Values estimated by a neural network for known or invented materials (not calculations).

Crystal & Space group & Theory & Intrinsic resistivity at 300 K [micro-ohm cm] \\
\hline
Al$_{3}$CuY & I4mm, #107 & ML-PBEsol + spin-orbit coupling & 12.2 \\
AgZn & Fd$\bar{3}$m, #227 & ML-GGA-PBEsol & 5.2 \\
BiPd$_{3}$VY & P4/mmm, #123 & ML-r²SCAN & 63 \\
Co4IrPt4 & Cmcm & ML-r²SCAN & 12.6 \\
Hf5ZrN4 & C2/m & ML-r²SCAN & 55 \\
NdTl & Pm-3m & ML-r²SCAN & 41.7 \\
Y2Au3Al5 & P1 & ML-r²SCAN & 29.5 \\
BaYZn$_{4}$ & P6/mmm, #191 & ML-r²SCAN & 50 \\
In$_{7}$LaRh$_{2}$ & I4/mmm, #139 & ML-r²SCAN & 19.8 \\
Pd$_{7}$Se$_{2}$ & P2$_{1}$/c, #14 & ML-GGA-PBEsol & 83 \\
Fe$_{26}$Rh$_{6}$Sr & I4/mmm, #139 & ML-GGA-PBEsol & 20.3 \\
AuNb$_{2}$Ta$_{3}$ & P4/mmm, #123 & ML-r²SCAN & 31.9 \\
GeHg & P6$_{3}$/mmc, #194 & ML-r²SCAN & 28.1 \\
Ge$_{4}$NbNi$_{4}$Sc & I4/mmm, #139 & ML-GGA-PBEsol & 39.3 \\
CaGaPdSn & R3m, #160 & ML-r²SCAN & 20.7 \\
DyHoAl2Si2 & Pnnm & ML-GGA-PBEsol & 19.2 \\